Within ML-r²SCAN, a-SiO<sub>2</sub> with a MoRu metal gate (remark: a learned potential made the glass) is found to have an unrelaxed work of adhesion of 1.34 J/m^2.
Within ML-r²SCAN, a-ZrO<sub>2</sub> with a largely disordered CaTi metal gate (remark: a learned potential made the glass) is found to have an unrelaxed work of adhesion of 4.41 J/m^2.
Within ML-r²SCAN, a-HfO<sub>2</sub> with a Ta<sub>3</sub>Pb metal gate (remark: a learned potential made the glass) is found to have an unrelaxed work of adhesion of 0.95 J/m^2.
a-HfO<sub>2</sub> with a MgPd metal gate was studied in ML-r²SCAN (remark: a learned potential made the glass), where its unrelaxed work of adhesion equals 1.93 J/m^2.
a-ZrO<sub>2</sub> with an InTa metal gate was studied in ML-r²SCAN (remark: a learned potential made the glass), where its unrelaxed work of adhesion equals 0.72 J/m^2.
IrNb on amorphous HfO2 was studied in ML-r²SCAN (remark: a learned potential made the glass), where its unrelaxed work of adhesion equals 3.30 J/m^2.
Within ML-r²SCAN, a-Al<sub>2</sub>O<sub>3</sub> with a largely disordered HfLu metal gate (remark: a learned potential made the glass) is found to have an unrelaxed work of adhesion of 4.72 J/m^2.
a-HfO<sub>2</sub> with a crystalline Nb<sub>3</sub>HfN<sub>4</sub> metal gate was studied in ML-r²SCAN (remark: a learned potential made the glass), where its unrelaxed work of adhesion equals 2.02 J/m^2.